Estimated by a model fitted to DFT

We ran ML-HSE06 on B on Ga's site next to Sr on Ga's site in β-Ga2O3 (remark: shallow levels aren't counted) and found that its energy of the 0/-1 transition below the conduction band bottom is 2.86 eV. We ran ML-HSE06 on a complex of Ga on the Ge site and a Mn_i interstitial in rutile GeO2 and found that its binding energy for Ga_Ge(-1) + Mn_i(+2) → Ga_Ge–Mn_i(+1) is 1.14 eV. We ran estimated HSE06 on substitutional Al on the Zn site with one Y atom in place of a host Zn atom as its nearest neighbour in zinc-blende ZnSe and found that its binding energy evaluated at the conduction band's bottom is -0.27 eV. When the 1NN complex of Al at a site normally held by Ga with Ga at an interstitial site in zinc-blende GaAs is calculated with estimated HSE06 (remark: shallow levels aren't counted), the +3/+1 thermodynamic level (from VBM) is 0.41 eV. When a complex of substitutional Ca on the Hf site and a single Si atom replacing Hf at nearest-neighbour separation in ferroelectric orthorhombic HfO2 is calculated with estimated HSE06 (remark: shallow levels aren't counted), the location of ε(-2/-4) above the valence band edge is 5.42 eV. When a complex of a single N interstitial and a single F interstitial at nearest-neighbour separation in wurtzite BeO is calculated with ML-estimated HSE06, the complex binding energy with E_F at the conduction band's bottom is -0.87 eV. When the Ca_Al-Hf_Al complex in α-Al2O3 is calculated with ML-estimated HSE06 (remark: shallow levels aren't counted), the transition level above valence band (+1/0) is 0.67 eV. We ran surrogate HSE06 on Re at a Zn site beside a N_O substitution in wurtzite ZnO (P63mc) (remark: shallow levels aren't counted) and found that its energy of the +2/+1 transition above the valence band top is 1.68 eV. We ran ML-predicted HSE06 on the Nb_Al-V_N pair in wurtzite AlN (remark: shallow levels aren't counted) and found that its ε(+3/+2) − E_V is 1.85 eV. When the Si monovacancy immediately neighbouring the Cu interstitial in 4H-SiC is calculated with ML-HSE06 (remark: shallow levels aren't counted), the energy of the -2/-3 transition below the conduction band bottom is 0.22 eV. When a Li interstitial beside Al substituting for Si in α-quartz SiO2 is calculated with estimated HSE06 (remark: shallow levels aren't counted), the (0/-2) level measured from the valence band maximum is 7.54 eV. We ran estimated r2SCAN on C hopping via vacancies in Si2N2O (Cmc21) (orthorhombic, on N's site, paired with a vacancy of N, charge +2) and found that its migration barrier is 3.99 eV. We ran ML-HSE06 on carbon substituting for sulfur next to a carbon atom occupying a tungsten site in bulk 2H-WS2 and found that its binding energy (positive if they attract) (between neutral defects) is 0.88 eV. We ran surrogate r2SCAN on migration of interstitial Au in Ge (Fd-3m) (diamond-cubic, charge +1) and found that its kinetic barrier to long-range diffusion is 0.18 eV. We ran ML-estimated HSE06 on Te on Si's site next to interstitial Na in c-Si and found that its binding energy (positive if they attract) (Fermi level at mid-gap) is -0.2 eV. We ran ML-estimated HSE06 on yttrium replacing a zirconium atom beside copper replacing a zirconium atom in monoclinic ZrO2 (P21/c) and found that its energy lowering upon pairing, Cu_Zr(0) + Y_Zr(-1) → Cu_Zr–Y_Zr(-1) is 0.68 eV. We ran ML-HSE06 on Lu occupying one B site adjacent to one H atom in an interstitial position in cubic BN (remark: shallow levels aren't counted) and found that its position of the +1/-1 level above the VBM is 4.24 eV. When Li substituting for In paired with the Zn_In substitutional defect at nearest-neighbour distance in zinc-blende InP (F-43m) is calculated with ML-HSE06 (remark: shallow levels aren't counted), the E(-2/-3) − E_VBM is 0.85 eV. We ran ML-r2SCAN on Mo on N moving with a neighbouring V_N in TaN (P-6m2) (WC-type) and found that its migration barrier is 4.84 eV. When mobile interstitial Co in charge state +2 in LaAlO3 (R-3c) (rhombohedral) is calculated with ML-estimated r2SCAN, the migration barrier is 2.41 eV. When a complex of Ca substituting for Hf and a S_O substitution in Hf0.5Zr0.5O2 in hafnia's polar orthorhombic form, with Hf and Zr in alternate (001) planes is calculated with surrogate HSE06, the binding energy with pair and constituents neutral is 3.14 eV. When the Al_In substitutional defect paired with Te at a site normally held by O at nearest-neighbour distance in bixbyite In2O3 is calculated with ML-HSE06 (remark: shallow levels aren't counted), the ε(+2/0) − E_V is 1.52 eV. We ran ML-estimated HSE06 on an interstitial Na atom next to N on the O sublattice in rutile TiO2 and found that its defect-pair binding energy for N_O(+6) + Na_i(+1) → N_O–Na_i(+7) is -0.03 eV. When K on Zn's site next to Ta on Zn's site in InGaZnO4 (P2/m) (an ordered alloy) is calculated with surrogate HSE06 (remark: shallow levels aren't counted), the transition level for +2/+1 relative to the VBM is 2.77 eV. When the 1NN complex of Na at an interstitial site with the Nb_Ca substitutional defect in fluorite CaF2 is calculated with ML-HSE06 (remark: shallow levels aren't counted), the location of ε(-1/-2) above the valence band edge is 9.29 eV. When a nearest-neighbor pair of Li on the C site and a Be atom occupying a C site in C (Fd-3m) is calculated with estimated HSE06, the binding energy (positive if they attract) (Fermi level at the valence band's top) is 5.56 eV. When N at a S site next to Si on the S site in molybdenite (MoS2) (P63/mmc) is calculated with ML-predicted HSE06, the defect-pair binding energy for N_S(0) + Si_S(0) + h⁺ → N_S–Si_S(+1) is 0.82 eV. When Ba on Y's site next to Ga on Y's site in cubic Y2O3 (Ia-3) is calculated with ML-HSE06, the binding energy (positive if they attract) (Ba_Y(0) + Ga_Y(+1) → Ba_Y–Ga_Y(+1)) is 0.99 eV. When substitutional Na on the Si site and substitutional B on the Si site on neighbouring sites in beta-Si3N4 is calculated with ML-HSE06, the binding energy of the complex formed via B_Si(0) + Na_Si(+1) → B_Si–Na_Si(+1) is 1.43 eV. When a complex of substitutional Lu on the Hf sublattice and an Y atom occupying a Hf site in hafnon, HfSiO4 is calculated with ML-HSE06 (remark: shallow levels aren't counted), the -1/-2 level relative to the VBM is 0.72 eV. When Mg replacing an In atom beside Cd replacing a Ga atom in CuAu-type InGaAs2 (an ordered alloy) is calculated with ML-estimated HSE06 (remark: shallow levels aren't counted), the transition level above valence band (0/-1) is 0.05 eV.